film of PtCoO2(0001) on MgSb2O6(100)
functional: ML-r2SCAN+rVV10 with HSE06 band edges
remark: this method failed a lab check
electron barrier: 0.68 eV

P-3m1 Sb2Te(0001) on Pnma MoO3(100)
functional: ML-r2SCAN+rVV10 with HSE06 band edges
remark: this method failed a lab check
electron barrier: 0.34 eV

P42/mnm RuO2(100) on Cmce KO(010)
functional: ML-r2SCAN+rVV10 with HSE06 band edges
remark: this method failed a lab check
electron barrier: 3.47 eV

Cmcm TiSi2(010) on Fm-3m BaSe(100)
functional: ML-r2SCAN+rVV10 with HSE06 band edges
remark: this method failed a lab check
electron barrier: 0.44 eV

film of Ti3InN(100) on MnTe(10-12)
functional: ML-r2SCAN+rVV10 with HSE06 band edges
remark: this method failed a lab check
electron barrier: 0.53 eV

film of Fe(100) on cubic C(100)
functional: ML-r2SCAN+rVV10 with HSE06 band edges
remark: this method failed a lab check
electron barrier: 4.25 eV

film of Mo3Ga(110) on trigonal Si3N4(10-10)
functional: ML-r2SCAN+rVV10 with HSE06 band edges
remark: this method failed a lab check
electron barrier: 3.77 eV

film of TaB2(10-11) on AlF3(0001)
functional: ML-r2SCAN+rVV10 with HSE06 band edges
remark: this method failed a lab check
electron barrier: 3.14 eV

Pm-3n W(110) on I4/mcm KN3(001)
functional: ML-r2SCAN+rVV10 with HSE06 band edges
remark: this method failed a lab check
electron barrier: 2.91 eV

film of Ti(10-10) on hexagonal Si3N4(10-10), lattice match 3
functional: ML-r2SCAN+rVV10 with HSE06 band edges
remark: this method failed a lab check
electron barrier: 2.99 eV

film of NbB(001) on CdO(100)
functional: ML-r2SCAN+rVV10 with HSE06 band edges
remark: this method failed a lab check
electron barrier: -1.05 eV

film of NdMg2(111) on cubic GeTe(100)
functional: ML-r2SCAN+rVV10 with HSE06 band edges
remark: this method failed a lab check; 4f levels left out
electron barrier: 0.27 eV